ScMoSi in Pnma, no. 62 | ML-DFT-PBEsol | bulk modulus 154 GPa
Mg7GeN6 in Ibam | ML-DD-RSH-CAM | predicted electronic band gap 3.34 eV
MgCd4Te5 in I-4 | ML-r²SCAN+rVV10 | predicted electronic band gap 1.52 eV
MnZnGa2 in Cmme, (001) surface | ML-DFT-r2SCAN | vacuum work function 4.34 eV
Ba₂BiInO₆ in Fm-3m, no. 225, at a temperature of 300 K | ML-r²SCAN+rVV10 | kL (no isotope scattering) 3.6 W/(m K)
V4CoGa3 in P-4m2 | ML-DFT-r2SCAN | predicted electronic band gap 0.00 eV
a-Ge₉Sb₁₇Se₅Te₆₉ | an ML model of a learned potential | density ρ 5.73 g/cm³
BePt₄S₅ in P-4m2, no. 115 | ML-DFT-r2SCAN | ΔHf -0.64 eV per atom
Ni3GaH2 in P6/mmm, (0001) surface | an ML model of the study of adsorption in HSE06 (starting from r²SCAN's structures) | ΔE_ads(CO) at the HSE06 level -1.71 eV
Zr(0001) on a FeB-structured HfSi(111) substrate | ML-r²SCAN+rVV10 (remark: this method failed a lab check) | interface separation energy 3.62 J/m^2
MgTb₂SiN₄ in P1, no. 1 | ML-TASK (remark: 4f levels left out) | predicted electronic band gap 2.78 eV
K₃NaHf₂S₆ in C2/m, no. 12, S(K) | ML-DD-RSH-CAM (remark: further charges may be stable) | (+1/0) level relative to the valence band maximum 1.48 eV